Estimates from a network trained on simulations for known or invented materials (not simulated directly):

[ML-r2SCAN+rVV10] Sn0.5Mg0.26In0.16Ga0.08O1.62 glass (remark: a learned potential made the glass): density = 5.91 g cm⁻³
[ML-r2SCAN+U] Na2Mn3Cr3CoWO14 in P-1, (010) face, from the bulk band edges: ionisation energy = 4.65 eV
[ML-r2SCAN+rVV10] C15H13N3O5SZn in P-1: estimated electronic band gap = 2.67 eV
[ML-r2SCAN+rVV10 with HSE06 band edges] YVO4(110) (zircon type)–Mo(110) interface: n-SBH = 0.36 eV